Q: What does an ML model of a learned potential give for amorphous Ti-doped SiO₂ (14 cation % Ti)?
A: The density is 2.27 g/cm³.

Q: What does ML-DFT-r2SCAN give for Sc3HfIr2 (P4/mmm)?
A: The shear modulus is 58 GPa.

Task: estimate the ML-DFT-r2SCAN result for the (100) surface of Sr₃Ga₆SnS₁₃ (I4̄m2, #119).
Answer: ionization potential 5.74 eV

Q: What does ML-r²SCAN and HSE06 give for Cs6MnCdBr10 (I4/mcm)?
A: The electronic permittivity is 2.82.

Q: What does ML-r²SCAN with HSE06's shift give for amorphous silicon boron zirconium oxide (B/(Si+B+Zr) = 0.42, Zr/(Si+B+Zr) = 0.16) (remark: a learned potential made the glass; this method failed a lab check)?
A: The predicted Tauc gap is 6.05 eV.

Task: estimate the ML-r²SCAN+rVV10 result for amorphous Al68Ti32 (remark: a learned potential made the glass).
Answer: density 3.70 g/cm³

Task: estimate the ML-DFT-r2SCAN result for Y6Ta8Ga3Si8 (P4mm).
Answer: plasma frequency 2.54 eV

Task: estimate the ML-DFT-r2SCAN result for amorphous Hf53Si32Al15 oxynitride with 30% N (remark: a learned potential made the glass).
Answer: static dielectric constant 14.2

Q: What does ML-DFT-r2SCAN give for the (013) surface of Ba₂CuGa (Amm2, #38)?
A: The surface energy is 0.44 J/m².

Q: What does ML-r²SCAN+rVV10 give for Li₃PO₄(100) covered by Ho(0001) (remark: this method failed a lab check)?
A: The work of separation is 0.82 J/m².

Task: estimate the ML-r²SCAN+rVV10 result for Cu3Au(111) on Al2SiO5(001) (andalusite structure) (remark: this method failed a lab check).
Answer: work of separation 0.81 J/m²

Q: What does ML-DFT-r2SCAN give for Cs₂Cu₃PbF₁₂ (R3̄m, #166)?
A: The mean electron mass is 2.21 electron masses.